According to ML-r2SCAN with hybrid band edges, GaN covered by amorphous AlYO3 (remark: a learned potential made the glass; this method failed a lab check) has a conduction-band offset ΔEc (AlYO3 relative to GaN) of 1.9 eV.

According to ML-r2SCAN with hybrid band edges, InAlAs2 covered by amorphous Ta0.8La0.2O2.3 (remark: a learned potential made the glass; this method failed a lab check) has a conduction-band offset ΔEc (Ta0.8La0.2O2.3 relative to InAlAs2) of 1.2 eV.

According to ML-r2SCAN with hybrid band edges, 4H-SiC covered by amorphous Ca0.7Ga0.3O1.15 (remark: a learned potential made the glass; this method failed a lab check) has a conduction-band offset ΔEc (Ca0.7Ga0.3O1.15 relative to 4H-SiC) of -0.6 eV.

According to ML-r2SCAN with hybrid band edges, single-layer WS2 covered by amorphous Ta0.7Be0.3O2.05 (remark: a learned potential made the glass; this method failed a lab check) has a conduction-band offset ΔEc (Ta0.7Be0.3O2.05 relative to WS2) of 0.9 eV.

According to ML-r2SCAN with hybrid band edges, amorphous Ti0.6Sc0.4O1.31N0.33 on GaN (remark: a learned potential made the glass; this method failed a lab check) has a conduction-band offset ΔEc (Ti0.6Sc0.4O1.31N0.33 relative to GaN) of 0.5 eV.

At the ML-r2SCAN with hybrid band edges level, 4H-SiC covered by amorphous Sc0.7Ga0.3O1.5 (remark: a learned potential made the glass; this method failed a lab check) shows a conduction-band offset ΔEc (Sc0.7Ga0.3O1.5 relative to 4H-SiC) of 0.4 eV.

According to ML-r2SCAN with hybrid band edges, 4H-SiC covered by amorphous Al0.7B0.3O0.91N0.39 (remark: a learned potential made the glass; this method failed a lab check) has a conduction-band offset ΔEc (Al0.7B0.3O0.91N0.39 relative to 4H-SiC) of 1.3 eV.

According to ML-r2SCAN with hybrid band edges, single-layer WSe2 covered by amorphous La0.6Ga0.4O1.5 (remark: a learned potential made the glass; this method failed a lab check) has a conduction-band offset ΔEc (La0.6Ga0.4O1.5 relative to WSe2) of 2.3 eV.

At the ML-r2SCAN with hybrid band edges level, 4H-SiC covered by amorphous B0.8Si0.2O1.16N0.29 (remark: a learned potential made the glass; this method failed a lab check) shows a conduction-band offset ΔEc (B0.8Si0.2O1.16N0.29 relative to 4H-SiC) of 3.5 eV.

According to ML-r2SCAN with hybrid band edges, amorphous Tb0.9Ga0.1O1.5 on InAs (remark: a learned potential made the glass; this method failed a lab check; 4f levels left out) has a conduction-band offset ΔEc (Tb0.9Ga0.1O1.5 relative to InAs) of 3.0 eV.

According to ML-r2SCAN with hybrid band edges, 4H-SiC covered by amorphous Lu0.6Ti0.4O1.7 (remark: a learned potential made the glass; this method failed a lab check) has a conduction-band offset ΔEc (Lu0.6Ti0.4O1.7 relative to 4H-SiC) of 0.0 eV.

At the ML-r2SCAN with hybrid band edges level, 4H-SiC covered by amorphous DyO1.29N0.14 (remark: a learned potential made the glass; this method failed a lab check; 4f levels left out) shows a conduction-band offset ΔEc (Dy1O1.29N0.14 relative to 4H-SiC) of -0.2 eV.

At the ML-r2SCAN with hybrid band edges level, GaN covered by amorphous Hf0.6Ti0.4O1.45N0.36 (remark: a learned potential made the glass; this method failed a lab check) shows a conduction-band offset ΔEc (Hf0.6Ti0.4O1.45N0.36 relative to GaN) of 0.7 eV.

At the ML-r2SCAN with hybrid band edges level, amorphous Ta2O3 on GaP (remark: a learned potential made the glass; this method failed a lab check) shows a conduction-band offset ΔEc (Ta2O3 relative to GaP) of 0.7 eV.

At the ML-r2SCAN with hybrid band edges level, single-layer WSe2 covered by amorphous Y0.6Be0.4O1.3 (remark: a learned potential made the glass; this method failed a lab check) shows a conduction-band offset ΔEc (Y0.6Be0.4O1.3 relative to WSe2) of 2.9 eV.

At the ML-r2SCAN with hybrid band edges level, 4H-SiC covered by amorphous Si0.9Lu0.1O1.95 (remark: a learned potential made the glass; this method failed a lab check) shows a conduction-band offset ΔEc (Si0.9Lu0.1O1.95 relative to 4H-SiC) of 2.6 eV.